Machine-learning estimates for materials that may not exist (not first-principles results)

compound; space group; case; method; remark; result
intermetallic ZrPt2Zn3; P6/mmm, #191; -; ML-DFT-r2SCAN; -; shear modulus μ 68 GPa
O20P4PbPo6; P-1, #2; -; ML-DFT-r2SCAN; -; hole effective mass mp* 3.4 m_e
Y(0001) bonded to calcite-structured MgCO3(10−14); -; -; ML-r²SCAN+rVV10 with HSE06 band edges; -; electron Schottky barrier 1.63 eV
terbium bismuth selenide (TbBiSe3); Pnma, #62; -; ML-r²SCAN+rVV10; -; shear modulus μ 23.7 GPa
Co2B/AlGaN2(000-1) contact; -; -; ML-DFT-r2SCAN; -; interface energy 2.58 J/m²
Sr3RhTi2O9; P21/m; -; ML-r²SCAN+rVV10; without LO-TO splitting; highest-frequency Γ mode without LO–TO splitting 826 cm-1
junction between β-In0.5Al1.5O3 and β-AlGa0.75In0.25O3, coherently strained to (010)-oriented β-Ga2O3; -; -; an ML model of a dielectric-dependent hybrid + SOC; this method failed a lab check; ΔEv (β-Al1.5In0.5O3 relative to β-AlIn0.25Ga0.75O3) -0.16 eV
Y3PbC; Pm-3m; (310) surface; ML-DFT-r2SCAN; -; electron work function 2.95 eV
junction between Ga0.0625Al0.9375Sb and AlSb, coherently strained to (001)-oriented InP; -; -; ML-HSE06 + SOC; this method failed a lab check; ΔEv (Al0.9375Ga0.0625Sb relative to AlSb) 0.04 eV
tin selenide (SnSe2); I-42d, #122; V_Sn^{0}, under tin-rich conditions; ML-DFT-r2SCAN; -; ΔEf 2.28 eV
intermetallic YCo5Sn3; P63/m, #176; V_Sn^{0}, under tin-rich conditions; ML-DFT-r2SCAN; -; ΔEf 1.73 eV
junction between InP and AlP0.1875As0.8125, coherently strained to (001)-oriented In0.625Al0.375As; -; -; ML-HSE06 + SOC; this method failed a lab check; ΔEv (InP relative to AlAs0.8125P0.1875) -0.06 eV
sodium copper sulfide (NaCuS4); P212121, #19; (001) surface; ML-r²SCAN+rVV10; -; E_surf 0.28 J/m²
Lu3TlSb4TeAu4; P212121; -; ML-DFT-r2SCAN; -; hole effective mass mp* 0.45 m_e
FeGe/AlGaN2(0001) contact; -; -; ML-r²SCAN with HSE06 band edges; this method failed a lab check; electron Schottky barrier 1.69 eV
B2O3; P63/m, #176; -; ML-DFT-r2SCAN; -; hole effective mass mp* 4.4 m_e
C3H6ClNO; P21/c, #14; -; ML-r²SCAN+rVV10; -; heat of formation -0.44 eV/atom
MgWN2; P63/mmc; -; ML-DFT-HSE06; without LO-TO splitting; highest-frequency Γ mode without LO–TO splitting 816 cm-1
P-3m1 PtSe2(0001) on Pnma Sr2Sn(100); -; -; ML-r²SCAN+rVV10; this method failed a lab check; W_sep 0.92 J/m²
Zr6Ti; R-3m; -; ML-DFT-r2SCAN; -; estimated Eg 0.00 eV
HfSi/β-Ga2O3(-201) contact; -; -; ML-DFT-r2SCAN; -; interface energy -2.30 J/m²
calcium lanthanum gallium oxide (Ca2LaGaO5); Ima2, #46; V_O, growth conditions giving the lowest defect formation energy; ML-r²SCAN with HSE06 band edges; further charges may be stable; formation energy with the Fermi level at midgap 0.46 eV
Fe; Fm-3m, #225; dilute P dopant; ML-DFT-r2SCAN; -; enthalpy of dissolution of the solute from its elemental form -0.53 eV
rubidium potassium telluride (RbK5Te3); C2/c, #15; -; ML-r²SCAN+rVV10; -; estimated Eg 2.37 eV
magnesium titanium cobalt fluoride (Mg2Ti5Co4F10); Cmcm, #63; -; ML-r²SCAN+rVV10; -; shear modulus μ 38.0 GPa
hexagonal Mg(10-10) with a tetragonal Ca2ZnN2(001) overlayer; -; -; ML-r²SCAN+rVV10; this method failed a lab check; W_sep 1.12 J/m²
junction between KNbO3 and Ba0.5Sr0.5Zr0.25Sn0.75O3, coherently strained to (001)-oriented SrSnO3; -; -; an ML model of a dielectric-dependent hybrid + SOC; this method failed a lab check; ΔEv (KNbO3 relative to Ba0.5Sr0.5Zr0.25Sn0.75O3) 0.70 eV
junction between NaSbO3 and Bi0.5La0.5ScO3, coherently strained to (001)-oriented K0.5Ag0.5TaO3; -; -; an ML model of a dielectric-dependent hybrid + SOC; this method failed a lab check; ΔEc (La0.5Bi0.5ScO3 relative to NaSbO3) 2.32 eV
Al8Li3RbSb4Te8; P1, #1; -; ML-r²SCAN+D4; -; shear modulus μ 17.0 GPa
lithium titanium oxide (Li8TiO6); R-3, #148; (10-11) surface, from the bulk band edges; ML-DFT-HSE06; -; E_vac − E_VBM 5.34 eV
amorphous Sn58Zn19Sc15As8 oxide; -; -; ML-r²SCAN+rVV10; a learned potential made the glass; elastic modulus 120 GPa
a-W0.49Al0.47Zn0.04O2.215; -; -; ML-DFT-r2SCAN; a learned potential made the glass; DC dielectric constant 8.2